Estimates, from a fitted model

For each compound: ML-estimated lattice thermal conductivity [W/m·K]; ML-estimated Debye θ [K]; ML-estimated formation energy [eV/atom]; ML-estimated incompressibility [GPa]
C3Ti7 29.9 570 -0.71 155
Bi3Sb0.2GeTe7As0.8 0.481 160 -0.18 38.0
PbBi1.89Ge0.11Se4 0.66 170 -0.38 44.4
NbGeAs 11.6 420 -0.56 153
FeAs0.7P1.3 24.6 630 -0.43 143
Nd0.6205Tb0.2295Fe4Sb12 1.12 300 -0.21 88
P0.988As0.012 19.7 300 -0.03 25.4
CoSbSe0.051O0.799 (F-43m, #216) 5.4 370 -0.8 135
Pd3Fe16Al7 6.8 400 -0.28 133
CrBaSe2 1.26 210 -1.5 44.2
ScIn0.1SnAu0.9 3.74 270 -0.73 93
YbCuTe2 1.39 170 -1.0 49.5
CoPtSb (F-43m, #216) 4.11 250 -0.30 166
Ca0.98Fe2.84Sb12.08Ru1.16 1.56 290 -0.21 93
Pb0.71Sn0.29S 0.77 200 -0.50 44.0
AlVRe2 18.7 390 -0.31 257